Estimates, from a fitted model

# ML-estimated Debye temperature [K]; ML-estimated enthalpy of formation from the elements [eV atom⁻¹]; ML-estimated melting point [K]
K$_{0.012}$Cu$_{0.018}$TaS$_{2}$: 242 -1.2 1638
GeHf$_{4}$Si$_{3}$: 386 -0.8 2442
Pd$_{2}$Y: 268 -0.8 1781
Fe$_{0.88}$Re$_{0.12}$: 431 0.04 1645
ZrMn2S6: 305 -1.1 1316
CMo$_{6}$Pd$_{6}$: 381 -0.14 1725
ScTi6RhO11: 600 -3.1 1990
Bi$_{14}$Ru$_{3}$: 125 0.02 712